Throughout this document, values are a machine-learned model's estimates of what the named functional would produce, not calculations or measurements. Some random noise has been added.

The E_bind for neutral pair from neutral constituents (energy released on pairing) obtained with ML-hybrid DFT (HSE06) for the cobalt–molybdenum complex (Co_i–Mo_Ge) in rutile GeO2 (P42/mnm, no. 136) is 2.27 eV.
The ML-DFT (r2SCAN) prediction for the interfacial segregation energy of a single cobalt interstitial at an interface site in the V3Si/Si(110) stack (remark: an idealized interface) is about -2.19 eV.
Turning to the complex formed by a Zr-for-In substitution and an O-site vacancy in bixbyite In2O3 (No. 206), the ML-hybrid DFT (HSE06) binding energy (positive if they attract) (between neutral defects) amounts to -0.8 eV.
The value we adopt for the ML-DFT (r2SCAN) solute segregation energy (energy with the dopant at its preferred interface site less that with it in the semiconductor) of the Sc3In (relaxed from COD 2310365)/Si(110) interface with one tungsten atom in an interstitial position (remark: an idealized interface) is -2.0 eV.
As for a substitutional antimony atom at the interface of ZrGe2 on Si(001) (remark: an idealized interface), the interface segregation energy with ML-DFT (r2SCAN) comes out at -0.7 eV.
Density functional theory with ML-hybrid DFT (HSE06) puts the pair binding energy (positive if bound) for neutral pair from neutral constituents for a native oxygen interstitial neighboring vanadium on the cerium site in ceria (CeO2) at 2.6 eV.
The value we adopt for the ML-DFT (r2SCAN) interface segregation energy (referenced to the dopant inside the semiconductor, negative if the best interface site attracts it) of interstitial boron at the interface of a-Al2Mg2O5 on Si(001) (remark: an idealized interface; a learned potential made the glass) is -1.4 eV.
What does ML-hybrid DFT (HSE06) give for the association energy (positive = bound) for neutral defects of the Mo–Pd complex (Mo_{In}–Pd_{In}) in bixbyite indium(III) oxide? about 0.5 eV.
ML-DFT (r2SCAN) predicts the relaxed work of adhesion for Na(110) in contact with fluorite-type SrF2(111) across an interface containing 2.8 atoms of sulfur per square nanometre (remark: not checked against measurements) to be about 0.4 J/m^2.
Going by ML-hybrid DFT (HSE06), the E_bind (positive means attraction) for neutral pair from neutral constituents for Ag_i–Na_Si in zircon-type hafnium silicate should be 7.60 eV.
With exchange and correlation described by ML-r2SCAN+rVV10, the impurity-modified work of separation for Cu(001) bonded to W5Si3-type W5Si3(101) with sulfur at an areal density of 1.9 nm^-2 in between (remark: this method has passed no lab check, and failed one on pairs that react) is 2.73 J/m^2.
The ML-hybrid DFT (HSE06) value of the complex binding energy (energy released on pairing) for neutral defects for a bismuth dopant on a germanium site complexed with interstitial platinum (Bi_Ge–Pt_i) in zinc-blende SiGe (alloy with ordered site occupancy) is about 0.56 eV.
